Sr2YNbO6 (Pn-3), interstitial Sr
functional: ML-DD-RSH-CAM
remark: further charges may be stable
(0/-1) acceptor level above the valence band: 5.47 eV

tetragonal BaZrO3 (BZO) (#140), vanadium replacing zirconium
functional: ML-r2SCAN with HSE06 band edges
remark: further charges may be stable
(0/-1) acceptor level above the valence band: 3.03 eV

tetragonal SrPb5Se6 (#115), Tl_Pb center
functional: ML-r2SCAN+rVV10 with HSE06 band edges
remark: further charges may be stable
(0/-1) acceptor level above the valence band: 0.00 eV

ZnP2O4 (P21/c), interstitial P
functional: ML-DD-RSH-CAM
remark: further charges may be stable
(0/-1) acceptor level above the valence band: 4.15 eV